Estimated by a model fitted to DFT

Compound & Symmetry & System & Theory & Result \\
\hline
zinc blende GaP & F-43m & Mn_{Ga}–Mg_{Ga} center & ML-predicted HSE06 hybrid DFT & pairing energy (neutral defects, positive means attraction) 0.21 eV \\
ZB InP & - & Nb_{In}–B_{In} center & ML-predicted HSE06 hybrid DFT & pairing energy (B_{In}× + Nb_{In}× → (B_{In}–Nb_{In})×, positive means attraction) 0.07 eV \\